Output of a DFT surrogate for possibly hypothetical materials (not simulated directly)

Ba4NbPo8V [P21, no. 4]; ML-r2SCAN+U+rVV10 and HSE06; high-frequency dielectric constant ε_∞: 9
InxGa1−xP (x = 0.9375)–GaAs1−xPx (x = 0.75) heterointerface, strained to InP (001); ML-HSE06 with spin–orbit coupling (remark: this method failed a lab check); VBO (In0.9375Ga0.0625P relative to GaAs0.25P0.75): -0.4 eV
amorphous Si15As13Se72; ML-HSE06 hybrid DFT (remark: a learned potential made the glass); predicted band gap (tail states excluded): 2.5 eV
Ge4Ni2SrY [Amm2, no. 38]; ML-r2SCAN meta-GGA; shear modulus: 47 GPa
BaTaSbO6 [P-31c]; ML-r2SCAN+rVV10; shear modulus: 40 GPa
SbSiTe3 (0001) surface [R3m, no. 160]; ML-r2SCAN+rVV10; surface energy per unit area: 0.2 J/m²
ML PtTe2/Ni(100); ML-r2SCAN+rVV10 with HSE06 band edges (remark: this method failed a lab check); n-type SBH: 1.0 eV
As2Br3GeSb [Imm2, no. 44]; ML-r2SCAN+rVV10; bulk modulus B_0: 20 GPa
Ca3In12Mg [P4/mmm, no. 123]; ML-r2SCAN meta-GGA; formation energy per atom: -0.3 eV atom⁻¹
Zn0.375Mg0.625Se0.625Te0.375–InxAl1−xAs (x = 0.5) heterointerface, strained to GaSb (001); ML-HSE06 with spin–orbit coupling (remark: this method failed a lab check); VBO (Zn0.375Mg0.625Se0.625Te0.375 relative to In0.5Al0.5As): -0.7 eV
amorphous As93Ti7 oxide; ML-HSE06 hybrid DFT (remark: a learned potential made the glass); predicted bandgap energy with band tails included: 4.3 eV
Ce3Na4S8Y (11-20) surface [R-3m, no. 166], from the bulk band edges; ML-HSE06 hybrid DFT; E_vac − E_VBM: 4.7 eV